Estimates, from a fitted model

For each compound: ML-estimated highest phonon frequency [THz]; ML-estimated thermal conductivity κ [W m⁻¹ K⁻¹]; ML-estimated hardness [GPa]; ML-estimated formation enthalpy [eV per atom]
YFeSe3: 7.5 1.55 2.45 -1.23
GdMg2H7 (P41212, tetragonal): 47 3.21 3.97 -0.42
CsTl0.864K0.036Cl3: 8.5 0.482 0.80 -1.54
Sm3AsS7: 12 0.88 3.19 -1.69
K2Pd0.25Pt0.75C2: 57 2.43 2.50 -0.09
Zn0.982Cr2.006Al0.0037La0.0003O4: 20 8.6 12.9 -2.30
Hg2GeTe4: 6.6 0.67 1.14 -0.16
Zr0.93Gd0.07O2: 22 3.90 11.3 -3.80
NaGeSN: 23 5.5 3.98 -0.66
Cr5P3: 14 5.2 10.2 -0.55
Sn2MoO5: 26 2.99 3.76 -1.80
NaCdCO3F: 46 2.05 2.18 -1.91
Ba3As2I9: 5.7 0.339 0.79 -1.27
Ba2CuO3: 15 1.99 5.00 -2.25
Mg0.39Ni0.61O: 15 17.3 7.5 -1.98
In0.24Ga0.76As: 7.9 10.4 5.8 -0.37
Cu0.9O0.1Cl: 12 0.71 1.02 -0.73
TiFeBi0.91Nd0.09PbO6: 21 1.66 4.41 -2.01
Li3GaFe2O6: 20 4.93 5.5 -2.06
Cs3CrO8: 29 0.99 1.46 -1.30
AuS2I: 12 1.47 1.05 0.02
Co3CuC2: 22 14.5 9.0 0.12
TbAsSe4: 8.5 1.38 1.77 -0.91
F2NbO (C2, monoclinic): 24 5.2 5.6 -3.04
CClO: 57 2.58 1.18 -0.53
ZnFeF5: 19 3.23 3.40 -2.56
MnCN2 (manganese carbodiimide): 60 8.7 4.61 -0.21
NaAgN2: 42 3.44 1.75 0.21
NaCaBr3: 6.5 0.87 0.421 -2.16
Ge0.8Sn0.2: 8.4 7.9 5.1 0.02
Co3Si2O7: 30 3.93 8.4 -2.20
Bi0.05B0.95MnVO5: 37 3.00 6.6 -2.39